- ZrOs2 in contact with CdZnTe2(001): ML-r2SCAN meta-GGA specific interface energy γ_i 0.80 J/m²
- Sr2Pd7InP3 (I-4m2): ML-r2SCAN meta-GGA predicted VBM–CBM gap 0.00 eV
- GaZn7 (Fm-3m): ML-r2SCAN meta-GGA modulus of elasticity in shear 17.8 GPa
- P6_3/mmc LiO(11-20)/C2/c Li3TaO4(001) interface: ML-r2SCAN+rVV10 with HSE06 band edges valence band offset ΔE_v (positive if lower in Li3TaO4) 0.66 eV
- HfAl3 in contact with α-Ga2O3(0001): ML-r2SCAN meta-GGA specific interface energy γ_i -3.27 J/m²
- Im-3m W(110) on I-42m Ag2ZnSnS4(103): ML-r2SCAN+rVV10 with HSE06 band edges (remark: this method failed a lab check) n-type barrier height 0.45 eV
- SrZr0.5Hf0.5O3/KNbO3 on PrScO3(001): an ML model of a dielectric-dependent hybrid with spin–orbit coupling (remark: this method failed a lab check) conduction band offset ΔE_c (positive if lower in SrZr0.5Hf0.5O3) -2.74 eV
- Zr6Fe9Co5 (P6_3/mcm): ML-r2SCAN meta-GGA modulus of elasticity in shear 67 GPa
- ScPdAs2 (Cmcm): ML-r2SCAN meta-GGA predicted VBM–CBM gap 0.00 eV
- RuAsP (Pmn21), Si on P's site, in the growth that favours it most: ML-r2SCAN with HSE06 band edges (remark: further charges may be stable) formation energy for E_F in the middle of the band gap 0.86 eV
- GdAlTiO5 (P-1): ML-HSE06 hybrid DFT ε_∞ 4.13
- Li6MnCl8 (Fm-3m): ML-r2SCAN meta-GGA bulk modulus K 29.4 GPa
- Sr5Al4Ni26Ag (P-1): ML-r2SCAN meta-GGA ħω_p 2.54 eV
- magnesium hexafluorotitanate (MgTiF6) (R-3): ML-r2SCAN meta-GGA static dielectric constant 6.28
- 60Y2O3-40WO3 glass (mol%): ML-r2SCAN+rVV10 (remark: a learned potential made the glass) Young modulus 93 GPa
- interface of β-Al0.25In0.5Ga1.25O3 with β-AlGaO3 on a (−201) β-Al0.75Ga1.25O3 substrate: an ML model of a dielectric-dependent hybrid with spin–orbit coupling (remark: this method failed a lab check) conduction band offset ΔE_c (positive if lower in β-Al0.25In0.5Ga1.25O3) 1.01 eV